Rb3SmGd2Te6O24 in I-4 was studied in ML-HSE (remark: 4f levels left out), where its predicted band gap equals 3.7 eV.
Within ML-r²SCAN, the (120) Ag2BeGeTe4 surface in Pmn21 (from the bulk band edges) is found to have an ionization energy of 4.9 eV.